According to ML-r²SCAN, Sn/B site exchange in Sn3B4O12 (R-3, No. 148) (charge: 0) has a swap energy ΔE_swap for two nearby atoms of 3.45 eV.

At the ML-r2SCAN with HSE06 band edges level, O on N's site in Sr5Mo2N7 (P-1) (remark: further charges may be stable) shows a (1+/0) donor level above the valence band of 1.61 eV.

At the ML model of the study of adsorption in HSE06 (starting from r2SCAN's structures) level, a Pt7MnSi2(001) slab (I4/mmm, No. 139) shows a ΔE_ads(CH3) at the HSE06 level of 0.36 eV.

At the ML model of a dielectric-dependent hybrid + SOC level, the Ca0.5Sr0.5SnO3/PbTiO3 heterojunction, coherently strained to (001)-oriented PbHfO3 (remark: this method failed a lab check) shows a conduction-band edge of PbTiO3 above that of Sr0.5Ca0.5SnO3 of -0.21 eV.

At the ML-r²SCAN level, a-Si0.66La0.19Sc0.15O1.83 (remark: a learned potential made the glass) shows a formation energy per atom (ΔEf) of -3.19 eV per atom.

At the ML-r²SCAN level, BaPd(AsO4)2 (Ima2) shows an electron effective mass m* of 2.03 mₑ.

According to ML-r2SCAN with HSE06 band edges, a vacant O site in SrMgC2O6 (Pmc2_1, No. 26) (remark: further charges may be stable) has a (1+/0) donor level above the valence band of 2.66 eV.

According to ML-r2SCAN+rVV10 with HSE06 band edges, HfIr3(100) on top of MgRh2O4(100) (remark: this method failed a lab check) has a Schottky barrier Φn of 1.72 eV.